# Properties predicted by machine learning (not simulated directly)

- amorphous Si58Mg28Fe10Ta4 oxide: an ML model of a learned potential density ρ 2.8 g/cm^3
- In₀.₉₃₇₅Al₀.₀₆₂₅As₀.₅P₀.₅/In₀.₅Al₀.₅As₀.₈₇₅Sb₀.₁₂₅ interface, pseudomorphic on GaAs₀.₃₇₅Sb₀.₆₂₅(110): ML-HSE06 + spin-orbit coupling (remark: this method failed a lab check) ΔEv (first layer relative to the second layer) -0.1 eV